Sn7Ti(P2O7)8 [P-1] / ML-PBE0 / estimated electronic band gap: 5.77 eV
Y6CoBr10 [P-1] / ML-HSE / estimated electronic band gap: 0.80 eV
Ag2HgSiSe4 [I-42m] / ML-HSE / estimated electronic band gap: 0.88 eV
Ba3MgMo2O9 [C2] / ML-HSE / estimated electronic band gap: 1.18 eV
NiY2Se5 [Cmcm] / ML-HSE / estimated electronic band gap: 0.00 eV
BaZn(TeO3)Cl2 [Pnma] / ML-HSE / estimated electronic band gap: 5.42 eV
Ba7Ag(BO3)6 [R-3] / ML-HSE / estimated electronic band gap: 0.95 eV
Pd4CuGaAs [P4/mmm] / ML-HSE / estimated electronic band gap: 0.00 eV
CdHg3Sb4As4 [R-3] / ML-HSE / estimated electronic band gap: 0.00 eV
YSc2IO8 [P42/mmc] / an ML model of an optimally tuned hybrid with spin-orbit coupling / estimated electronic band gap: 4.35 eV
Mg3HgCd8Te12 [P1] / ML-HSEsol / estimated electronic band gap: 1.74 eV
KAgFCl [P4/nmm] / ML-HSE / estimated electronic band gap: 3.19 eV
C10H18Si4O4S3 [P-1] / ML-HSE / estimated electronic band gap: 4.60 eV
LiCdH3 [P21/c] / ML-HSE / estimated electronic band gap: 3.46 eV
Na2Ca2Si5O13 [C2/m] / ML-DD-r2SCANH / estimated electronic band gap: 8.91 eV
zinc(II) fluoride (ZnF2) [P21/c] / ML-HSE / estimated electronic band gap: 6.14 eV
Ra2ScMoO6 [I4/mmm] / ML-HSE / estimated electronic band gap: 1.24 eV
CaLa4MgSi2P4N4 [P-1] / ML-DD-r2SCANH with spin-orbit coupling / estimated electronic band gap: 1.48 eV
CsPd4Se2Cl4 [P-42m] / ML-HSE / estimated electronic band gap: 0.00 eV
SrY2GeN4 [Cmcm] / ML-HSE / estimated electronic band gap: 2.01 eV
Cd3TeS2 [Cc] / ML-HSE06+D3 / estimated electronic band gap: 1.73 eV
LaV3BMo3O12 [Pmma] / ML-HSE / estimated electronic band gap: 1.42 eV
TmCu3I3Cl3 [P-31m] / ML-HSE (remark: 4f levels left out) / estimated electronic band gap: 3.10 eV
CsLiIn2I8 [P-3] / ML-HSE / estimated electronic band gap: 3.29 eV
KYGeS3 [P21/m] / ML-HSE / estimated electronic band gap: 1.76 eV
Sr6P2NS [P21/c] / ML-HSE / estimated electronic band gap: 0.00 eV
NaLuO2 [I41/amd] / ML-HSE / estimated electronic band gap: 5.56 eV
FeSn4Te6S2 [R-3] / ML-HSE / estimated electronic band gap: 0.00 eV
La4ZrP5Ru2 [I-4m2] / ML-HSE / estimated electronic band gap: 0.00 eV
Rb2BiSbS3 [P21/c] / ML-HSE / estimated electronic band gap: 2.02 eV
HfNb2Bi [P42/mmc] / ML-HSE / estimated electronic band gap: 0.00 eV
AsP [R3m] / ML-HSE / estimated electronic band gap: 0.12 eV